Surrogate-model predictions

ML-predicted r²SCAN+rVV10 predicts that a Co2FeAl(100)/HfTe3(001) stack has a work of separation (WoS) of 2.1 J/m².
ML-predicted r²SCAN+rVV10 gives a CuMnAs(001)/Mo(111) stack a work of separation (WoS) of 3.9 J/m².
ML-predicted r²SCAN+rVV10 predicts that Pm-3m Ni3Ge(110) on Fd-3m Lu2Ti2O7(110) (remark: this method failed a lab check: work of separation) has a work of separation (WoS) of 1.7 J/m².
ML-predicted r²SCAN+rVV10 gives a FeNi3(111)/Zr5Al3C(0001) stack a work of separation (WoS) of 3.8 J/m².
ML-predicted r²SCAN+rVV10 gives an YbSi2(10-11)/LiBr(110) stack (remark: this method failed a lab check: work of separation) a work of separation (WoS) of 0.7 J/m².
ML-predicted r²SCAN+rVV10 gives a Cs2O(0001)/SrF2(111) stack a work of separation (WoS) of 0.2 J/m².
ML-predicted r²SCAN+rVV10 predicts that I41md TaP(101) on P63/mmc Ti2GaN(10-10) has a work of separation (WoS) of 2 J/m².
ML-predicted r²SCAN+rVV10 predicts that a Gd2BiO2(001)/WB(001) stack has a work of separation (WoS) of 2.9 J/m².
ML-predicted r²SCAN+rVV10 gives an Y4C5(110)/Zr(0001) stack a work of separation (WoS) of 2.9 J/m².
ML-predicted r²SCAN+rVV10 predicts that Fm-3m Ir2P(100) on I4/mmm Pt2Si(112) has a work of separation (WoS) of 3.9 J/m².
ML-predicted r²SCAN+rVV10 gives a PtGe(011)/hexagonal YSi2(11-20) stack a work of separation (WoS) of 1.7 J/m².
ML-predicted r²SCAN+rVV10 predicts that a VH2(110)/Pb(100) stack has a work of separation (WoS) of 1.2 J/m².
ML-predicted r²SCAN+rVV10 predicts that Pnma Pt2Ge3(001) on Fm-3m Co2FeAl(111) has a work of separation (WoS) of 3.6 J/m².
ML-predicted r²SCAN+rVV10 predicts that Sr(001) on MgWO4(010) (wolframite structure) (remark: this method failed a lab check: a work of adhesion's change between two substrates) has an interfacial cleavage energy of 0.9 J/m².
ML-predicted r²SCAN+rVV10 gives a DyH2(110)/Cr3C(010) stack a work of separation (WoS) of 2.9 J/m².
ML-predicted r²SCAN+rVV10 predicts that a Ta4AlC3(0001)/InAs(111)A stack (remark: this method failed a lab check: work of separation) has a work of separation (WoS) of 3 J/m².
ML-predicted r²SCAN+rVV10 predicts that a ZrIr3(100)/Pt(111) stack has a work of separation (WoS) of 5.3 J/m².
ML-predicted r²SCAN+rVV10 predicts that an IrO2(110)/ferroelectric orthorhombic HfO2(100) stack (remark: this method failed a lab check: work of separation) has a work of separation (WoS) of 2.2 J/m².
ML-predicted r²SCAN+rVV10 predicts that a Sb(01-15)/NbAs2(001) stack has a work of separation (WoS) of 1.6 J/m².
ML-predicted r²SCAN+rVV10 gives a Pt(111)/LaRh(111) stack a work of separation (WoS) of 3.7 J/m².
ML-predicted r²SCAN+rVV10 gives R-3m RbTbSe2(10-14) on Pnma SrCaSi(001) a work of separation (WoS) of 0.7 J/m².
ML-predicted r²SCAN+rVV10 predicts that Fm-3m HfC(100) on R-3m Bi(0001) has a work of separation (WoS) of 0.7 J/m².
ML-predicted r²SCAN+rVV10 gives a VNi3(112)/HfB2(10-11) stack a work of separation (WoS) of 4.8 J/m².
ML-predicted r²SCAN+rVV10 gives a Ni3Sn4(001)/MgPd(100) stack a work of separation (WoS) of 2.7 J/m².